Neural-network predictions for possibly hypothetical materials (not simulated directly).

monoclinic lanthanum tungsten nitride (C2/c, monoclinic), N self-interstitial (N(i)), in the growth environment that most promotes this defect / ML-r2SCAN with HSE06 band edges (remark: further charges may be stable) / ΔHf (EF = E_VBM + Eg/2): 3.30 eV
Mg2HfSiO6 (P4mm), O vacancy, in the growth that favours it most / ML-r2SCAN with HSE06 band edges (remark: further charges may be stable) / ΔHf (EF = E_VBM + Eg/2): -0.12 eV
ScHfIrPtSb2 (P3m1) / ML-r2SCAN+rVV10 / heat of formation: -1.14 eV atom⁻¹
cubic Y3In8Sn intermetallic (Pm-3m, cubic) / ML-DFT (r2SCAN) / plasma frequency ωp: 5.12 eV
cubic scandium carbide (Sc4C3) (I-43d, cubic), substitutional Ni impurity at the Sc site (NiSc) / ML-r2SCAN with HSE06 band edges (remark: further charges may be stable) / (0/1−) defect level above the top of the valence band: 0.03 eV
1L BiOBr/Pb(111) interface / ML-r2SCAN+rVV10 with HSE06 band edges (remark: this method failed a lab check) / electron injection barrier: -0.43 eV
Sr3SiO(100)/As2Se3(010) stack, coincidence cell 2 / ML-r2SCAN+rVV10 with HSE06 band edges / valence band offset (film relative to the substrate): 1.04 eV
monoclinic KIn4S5Cl (P21/m, monoclinic) / ML-DFT (r2SCAN) / ε∞: 5.73
tetragonal Sr8Pd5Au intermetallic (I-4, tetragonal), (100) surface / ML-DFT (r2SCAN) / ΔE_ads(H2O) at the r²SCAN level: -0.83 eV
tetragonal thallium tin iodide (Tl4SnI6) (P4/mnc, tetragonal) / ML-r2SCAN+rVV10 / mh: 0.47 mₑ
tetragonal Cu2MgSiTe4 (I-42m, tetragonal), substitutional In impurity at the Si site (InSi) / ML-r2SCAN+rVV10 with HSE06 band edges (remark: further charges may be stable) / (0/1−) defect level above the top of the valence band: 0.05 eV
film of crystalline W3Pt on ZrO2, with 2 interfacial O atoms per nm² / ML-DFT (r2SCAN) (remark: a learned potential made the glass) / rigid work of separation: 3.39 J/m²